| compound | theory | dipole-induced potential shift at the interface [eV] |
|---|---|---|
| P-4m2 InGaSb2(001) [zincblende (100)] on F-43m ZnSe(111)A | ML-r2SCAN+rVV10 | -0.11 |
| P-3m1 BaMg2Bi2(10-11)/Fdd2 Ag2O3(010) | ML-r2SCAN+rVV10 | -2.49 |
| R-3m CuAlO2(01-12)/Fm-3m GeTe(100) | ML-r2SCAN+rVV10 | 0.12 |
| Cmcm AgCuS(110)/P4/nmm BiOCl(001), lattice match 2 | ML-r2SCAN+rVV10 | 0.16 |
| F-43m ZnS(110) on P42/mnm SnO2(110) | ML-r2SCAN+rVV10 | -0.48 |
| Pm-3m SrTiO3(110)/Pm-3m Sr3BiN(110) | ML-r2SCAN+rVV10 | 2.06 |
| Fm-3m Ni(100) on Fddd RuAl2(001) | ML-r2SCAN+rVV10 | 0.56 |
| Fm-3m NaH(110) on I-42m Cu2CdSiTe4(001) | ML-r2SCAN+rVV10 | -1.36 |
| P63/mmc MgMoN2(10-12) on Fm-3m PbSe(100) | ML-r2SCAN+rVV10 | 0.62 |
| Pm-3m TiRu(100)/P63mc CdSe(10-10) | ML-r2SCAN+rVV10 | -0.65 |
| I-42d AgInTe2(110)/Cmc21 BaZnF4(010) | ML-r2SCAN+rVV10 | 0.60 |
| Fm-3m TiN(100)/F-43m CdSe(110) | ML-r2SCAN+rVV10 | -1.75 |
| Pm-3m Ti3InN(110)/P21/c La2CO5(010) | ML-r2SCAN+rVV10 | 1.15 |
| F-43m ZnTe(110)/Fd-3m MgAl2O4(110) | ML-r2SCAN+rVV10 | 0.62 |
| Pm-3m SrTiO3(110)/F-43m InP(110) | ML-r2SCAN+rVV10 | -0.98 |
| P-6m2 InSe(0001) on I-42d CuPN2(100) | ML-r2SCAN+rVV10 | -0.35 |
| Fm-3m CaF2(110)/Fm-3m MgO(100) | ML-r2SCAN+rVV10 | -0.73 |
| P4/mmm FeNi(001) on F-43m BN(100) | ML-r2SCAN+rVV10 | -1.05 |
| Fm-3m HfN(100) on Fd-3m Si(110), fit 2 | ML-r2SCAN+rVV10 | -3.18 |
| Fm-3m BaTe(100)/P21/c HfO2(10-1) | ML-r2SCAN+rVV10 | -0.30 |
| P63/mmc Mg(0001)/P63/mmc K3Bi(0001) | ML-r2SCAN+rVV10 | 1.69 |
| P-43m Cu3NbSe4(110)/Fm-3m SrTe(100) | ML-r2SCAN+rVV10 | 0.46 |
| R-3m Bi2Se3(0001)/P63/mmc MoSe2(0001) | ML-r2SCAN+rVV10 | 0.05 |
| P42/mnm RuO2(110)/Cmce Bi2TeO6(010) | ML-r2SCAN+rVV10 | -0.39 |
| Pm-3m ZrRu(100)/Fm-3m MgS(100) | ML-r2SCAN+rVV10 | 1.13 |
| Fm-3m Rb2O(111)/Fddd Ag2SO4(001) | ML-r2SCAN+rVV10 | -3.20 |
| Fm-3m NaF(100)/I-42m Cu2HgSiTe4(001) | ML-r2SCAN+rVV10 | -1.05 |
| R-3c TeO3(11-20)/Pnma BaCu2Se2(101), lattice match 2 | ML-r2SCAN+rVV10 | 3.38 |
| P-421c Pd4S(110) on Pnma Ca2Sn(100), fit 2 | ML-r2SCAN+rVV10 | 2.36 |
| P-3m1 Mg3Nb6O11(0001) on F-43m GaAs(110) | ML-r2SCAN+rVV10 | -1.12 |
| Fm-3m KBr(100) on P43212 Y2Ge2O7(001) | ML-r2SCAN+rVV10 | -0.82 |
| P42/mnm MgF2(110) on F-43m SiGe(110) | ML-r2SCAN+rVV10 | -0.51 |